Machine-learning estimates, not calculations

surrogate r²SCAN+rVV10 run on RuB2(110) on top of MgGeN2(010) (remark: this method failed a lab check: work of separation) finished: work of separation = 2.64 J m-2
surrogate r²SCAN+rVV10 run on PdAs2(111) on top of TaN(10-10) (P-6m2) finished: work of separation = 1.35 J m-2
surrogate r²SCAN+rVV10 run on I4/mmm Pa(110) on P63/mmc Hf2S(0001) finished: work of separation = 3.38 J m-2
surrogate r²SCAN+rVV10 run on TaNi3(010) on top of HgCdO2(010) (remark: this method failed a lab check: work of separation) finished: work of separation = 3.25 J m-2